Output of a DFT surrogate for possibly hypothetical materials:

Calculations on a Ti(0001) contact to 1L-InSe with ML-r²SCAN+rVV10 with HSE06 band edges (remark: this method failed a lab check) yield an electron barrier of 0.99 eV.
Calculations on monolayer GaS on RuAl(110) with ML-r²SCAN+rVV10 with HSE06 band edges (remark: this method failed a lab check) yield an electron barrier of 0.89 eV.
Calculations on a Sb(0001) contact to 1L-GaTe with ML-r²SCAN+rVV10 with HSE06 band edges (remark: this method failed a lab check) yield an electron barrier of 0.53 eV.
With ML-r²SCAN+rVV10 with HSE06 band edges, we obtain for an AuIn2(111) contact to 1L-InSe (remark: this method failed a lab check) an electron barrier of 0.20 eV.
Calculations on a Pt(110) contact to 1L-MoTe2 with ML-r²SCAN+rVV10 with HSE06 band edges (remark: this method failed a lab check) yield an electron barrier of 0.81 eV.
Calculations on a ZrC(100) contact to 1L-Bi2Se3 with ML-r²SCAN+rVV10 with HSE06 band edges (remark: this method failed a lab check) yield an electron barrier of -0.85 eV.
With ML-r²SCAN+rVV10 with HSE06 band edges, we obtain for a Zr(0001) contact to 1L-BiOBr (remark: this method failed a lab check) an electron barrier of -0.57 eV.
With ML-r²SCAN+rVV10 with HSE06 band edges, we obtain for an Au(100) contact to 1L-WSSe (Se side down) (remark: this method failed a lab check) an electron barrier of 1.14 eV.
With ML-r²SCAN+rVV10 with HSE06 band edges, we obtain for an Ir(100) contact to 1L-GeS (remark: this method failed a lab check) an electron barrier of 0.86 eV.
With ML-r²SCAN+rVV10 with HSE06 band edges, we obtain for a MoSi2(110) contact to 1L-antimonene (remark: this method failed a lab check) an electron barrier of 0.72 eV.
With ML-r²SCAN+rVV10 with HSE06 band edges, we obtain for monolayer MoTe2 on Sb(01-12) (remark: this method failed a lab check) an electron barrier of 0.53 eV.
With ML-r²SCAN+rVV10 with HSE06 band edges, we obtain for monolayer SnSe2 on Cu3Au(111) (remark: this method failed a lab check) an electron barrier of 0.00 eV.
With ML-r²SCAN+rVV10 with HSE06 band edges, we obtain for a 1T-TaSe2 contact to 1L-ZrSe2 (remark: this method failed a lab check) an electron barrier of 0.26 eV.
With ML-r²SCAN+rVV10 with HSE06 band edges, we obtain for an Au(100) contact to 1L-Bi2Te3 (remark: this method failed a lab check) an electron barrier of -0.60 eV.
With ML-r²SCAN+rVV10 with HSE06 band edges, we obtain for a ZrSiTe contact to 1L-ZrSe2 (remark: this method failed a lab check) an electron barrier of 0.28 eV.
Calculations on a Pd(111) contact to 1L-GeSe with ML-r²SCAN+rVV10 with HSE06 band edges (remark: this method failed a lab check) yield an electron barrier of 0.91 eV.